Surrogate-model predictions

Task: estimate the ML-predicted r2SCAN+rVV10 result for Pnma LaScO3(100)/Pnma LaLuO3(100).
Answer: ideal work of separation 2.8 J m⁻²

Q: What does ML-predicted r2SCAN+rVV10 give for Fm-3m LaTe(100) on P4mm PbTiO3(100) (remark: this method failed a lab check: work of separation)?
A: The ideal work of separation is 1.36 J m⁻².

Q: What does ML-predicted r2SCAN+rVV10 give for R-3m CdCl2(0001)/Fm-3m Cs2TeBr6(111)?
A: The ideal work of separation is 0.2 J m⁻².

Q: What does ML-predicted r2SCAN+rVV10 give for F-43m BeTe(110)/Pnma LaRhO3(100)?
A: The ideal work of separation is 2.16 J m⁻².

Q: What does ML-predicted r2SCAN+rVV10 give for Im-3m Ir3Ge7(100) on Im-3 IrAs3(100) (remark: this method failed a lab check: work of separation)?
A: The ideal work of separation is 2.18 J m⁻².

Q: What does ML-predicted r2SCAN+rVV10 give for P63/mmc Hf(0001) on I4/mmm Pt2Si(112)?
A: The ideal work of separation is 4.56 J m⁻².

Task: estimate the ML-predicted r2SCAN+rVV10 result for Pa-3 PdAs2(110)/Fm-3m ThSe(100).
Answer: ideal work of separation 1.86 J m⁻²

Q: What does ML-predicted r2SCAN+rVV10 give for P4/mmm TiAl(101)/Pnma IrGe(011)?
A: The ideal work of separation is 3.25 J m⁻².

Q: What does ML-predicted r2SCAN+rVV10 give for Pnma Co2Si(101)/I4/mcm TlInTe2(110) (remark: this method failed a lab check: work of separation)?
A: The ideal work of separation is 1.88 J m⁻².

Task: estimate the ML-predicted r2SCAN+rVV10 result for P4/mmm FePt(001) on P63/mmc Sr(0001).
Answer: ideal work of separation 2.56 J m⁻²

Q: What does ML-predicted r2SCAN+rVV10 give for Fd-3m C(111)/I-42d ZnCN2(110)?
A: The ideal work of separation is 1.64 J m⁻².

Task: estimate the ML-predicted r2SCAN+rVV10 result for P63/mmc Os(0001)/Pm-3m BaSnO3(100) (remark: this method failed a lab check: work of separation).
Answer: ideal work of separation 2.31 J m⁻²

Task: estimate the ML-predicted r2SCAN+rVV10 result for R-3m LaCuO2(01-12)/F-43m ZnTe(100).
Answer: ideal work of separation 0.8 J m⁻²

Q: What does ML-predicted r2SCAN+rVV10 give for Fm-3m Ag(110) on Fm-3m ScB12(110)?
A: The ideal work of separation is 2.45 J m⁻².

Q: What does ML-predicted r2SCAN+rVV10 give for Mo(110) on NiGe(011) (MnP structure) (remark: this method has passed no lab check, and failed one on pairs that react)?
A: The ideal work of separation is 3.43 J m⁻².

Task: estimate the ML-predicted r2SCAN+rVV10 result for Fd-3m LuRh2(110)/Pbcn Rh2O3(001) (remark: this method failed a lab check: work of separation).
Answer: ideal work of separation 4.62 J m⁻²

Task: estimate the ML-predicted r2SCAN+rVV10 result for Fm-3m NbC(100)/Fm-3m Tl2PtCl6(100) (remark: this method failed a lab check: work of separation).
Answer: ideal work of separation 0.51 J m⁻²

Q: What does ML-predicted r2SCAN+rVV10 give for Im-3m Ta(111) on Fm-3m Rb2PtCl6(111) (remark: this method failed a lab check: work of separation)?
A: The ideal work of separation is 1.77 J m⁻².

Q: What does ML-predicted r2SCAN+rVV10 give for a Pb(001)/BaWO4(001) (scheelite type) stack (remark: this method failed a lab check: a work of adhesion's change between two substrates)?
A: The ideal work of separation is 0.31 J m⁻².

Task: estimate the ML-predicted r2SCAN+rVV10 result for Cmcm HfGe2(010)/P4/mmm MnAl(201).
Answer: ideal work of separation 2.84 J m⁻²

Q: What does ML-predicted r2SCAN+rVV10 give for R-3m As(0001) on Pnma LaAsTe(001) (remark: this method failed a lab check: work of separation)?
A: The ideal work of separation is 0.47 J m⁻².

Q: What does ML-predicted r2SCAN+rVV10 give for Fm-3m Co2FeAl(100)/Fd-3m NdMg2(100)?
A: The ideal work of separation is 3.14 J m⁻².

Task: estimate the ML-predicted r2SCAN+rVV10 result for P63/mcm Ti5Si3(10-10)/R-3m RbLuSe2(0001) (remark: this method failed a lab check: work of separation).
Answer: ideal work of separation 0.45 J m⁻²

Task: estimate the ML-predicted r2SCAN+rVV10 result for I4/mcm Mo2B(211)/Im-3m Ta(110).
Answer: ideal work of separation 5.71 J m⁻²

Task: estimate the ML-predicted r2SCAN+rVV10 result for P63/mmc InSe(0001) on P63/m PrBr3(10-10).
Answer: ideal work of separation 0.16 J m⁻²

Task: estimate the ML-predicted r2SCAN+rVV10 result for Fd-3m LiZn(111) on Pbcm PbO(100) (remark: this method failed a lab check: work of separation).
Answer: ideal work of separation 0.52 J m⁻²

Task: estimate the ML-predicted r2SCAN+rVV10 result for Pnma NdBO3(100)/C2/m As2Te3(100).
Answer: ideal work of separation 0.32 J m⁻²

Q: What does ML-predicted r2SCAN+rVV10 give for a Mo(110)/YF3(111) (β-YF3 type) stack (remark: this method failed a lab check: a work of adhesion's change between two substrates)?
A: The ideal work of separation is 0.79 J m⁻².

Q: What does ML-predicted r2SCAN+rVV10 give for Pnnm Pd2B(101)/Pbcn Rh2O3(100) (remark: this method failed a lab check: work of separation)?
A: The ideal work of separation is 2.63 J m⁻².

Q: What does ML-predicted r2SCAN+rVV10 give for F-43m AlSb(100)/Immm CsS(101)?
A: The ideal work of separation is 0.75 J m⁻².

Task: estimate the ML-predicted r2SCAN+rVV10 result for Pm-3m LuPd(110)/Immm V3B4(001).
Answer: ideal work of separation 3.39 J m⁻²

Task: estimate the ML-predicted r2SCAN+rVV10 result for Pm-3m NbIr3(111)/Pm-3m TmTl(111).
Answer: ideal work of separation 3.51 J m⁻²